Surrogate-model predictions

With ML-HSE, we obtain for Al on Hf's site next to Te on O's site in monoclinic HfO2 (P21/c) an association energy for (Al_Hf-Te_O)⁺⁵ formed from Al_Hf⁻¹ + Te_O⁺⁶ (positive means attraction) of 4.01 eV.
With surrogate HSE, we obtain for a defect pair of Al-site Re and Al-site Zr in θ-alumina (remark: shallow levels aren't counted) an E(+2/+3) - E_VBM of 1.77 eV.
With estimated HSE, we obtain for a defect pair of C-site Bi and C-site Sn in 4H-silicon carbide (remark: shallow levels aren't counted) an E_CBM - E(+2/+3) of 3.04 eV.
Calculations on Ge on Zr's site next to In on Zr's site in monoclinic ZrO2 (P21/c) with ML-HSE (remark: shallow levels aren't counted) yield an E(-3/-1) - E_VBM of 3.89 eV.